Compound, Symmetry, Case, Method, Result
CaGe2O5, C2/c, at 300 K, ML-r2SCAN, lattice thermal conductivity at a grain size of 100 nm 5.1 W/(m K)
Tb3LaSr2, "Fm-3m, #225", -, ML-r2SCAN+rVV10, V/N 38.5 Å^3/atom